trigonal Cs3CaMn2F9 (P-3m1, no. 164) was studied in ML-r2SCAN+U, where its maximum integrated spin magnetization within an atomic sphere equals 4.31 μB. Within ML-DFT-r2SCAN, monoclinic KCe(NH2)4 (C2/c, no. 15) is found to have a maximum integrated spin magnetization within an atomic sphere of 0.76 μB.